Machine-learning estimates for known or invented materials:

With an ML model of a dielectric-dependent hybrid with spin–orbit coupling, we obtain for the KTa0.75Sb0.25O3–Ba0.5Sr0.5Hf0.75Ti0.25O3 heterointerface on YLuO3(001) (remark: this method failed a lab check) an electron barrier from the first layer into the second of 0.77 eV.
With an ML model of a dielectric-dependent hybrid with spin–orbit coupling, we obtain for KNbO3/Ba0.5Sr0.5TiO3 on GdScO3(001) (remark: this method failed a lab check) an electron barrier from the first layer into the second of 0.56 eV.